Estimated by a model fitted to DFT

NdSe (100) deposited on Hf$_5$Te$_4$ (110) | surrogate r2SCAN+rVV10 | work of separation 0.91 J/m²
Pt$_2$Si (100) deposited on AgCd$_2$GaS$_4$ (100) | surrogate r2SCAN+rVV10 (remark: this method failed a lab check: work of separation) | work of separation 1.26 J/m²
BaSrTi$_2$O$_6$ (100) [perovskite (110)] deposited on LaTaO$_4$ (100) | surrogate r2SCAN+rVV10 | work of separation 1.31 J/m²
InS (010) deposited on AgCuS (001) | surrogate r2SCAN+rVV10 | work of separation 0.96 J/m²
TaN (11$\bar{2}$0) (P$\bar{6}$m2) deposited on rhombohedral Al$_2$O$_3$ (01$\bar{1}$2) | surrogate r2SCAN+rVV10 (remark: this method failed a lab check: work of separation) | work of separation 1.8 J/m²
AcH$_2$ (111) deposited on PtSn (10$\bar{1}$0) | surrogate r2SCAN+rVV10 | work of separation 1.45 J/m²
Pm-3m TbHg(100) on F-43m BeSe(110) | surrogate r2SCAN+rVV10 (remark: this method failed a lab check: work of separation) | work of separation 1.56 J/m²
NbSb$_2$ (001) deposited on CaGe$_2$O$_5$ (10$\bar{1}$) | surrogate r2SCAN+rVV10 (remark: this method failed a lab check: work of separation) | work of separation 2 J/m²
hexagonal InN (0001)A/cubic Tl₂PtCl₆ (111) interface | surrogate r2SCAN+rVV10 | work of separation 1.29 J/m²
PdCoO$_2$ (01$\bar{1}$2) deposited on Nb$_3$Ge (111) | surrogate r2SCAN+rVV10 | work of separation 3.38 J/m²
Mg (10$\bar{1}$0) deposited on CoSn (20$\bar{2}$1) | surrogate r2SCAN+rVV10 | work of separation 1.84 J/m²
tetragonal HfO$_2$ (001) deposited on Bi$_{12}$GeO$_{20}$ (100) | surrogate r2SCAN+rVV10 | work of separation 1.52 J/m²